Surrogate-model predictions

Mg2Si(110)/AlTaO4(010) junction
functional: ML-r2SCAN+rVV10
interfacial work of separation: 1.25 J/m²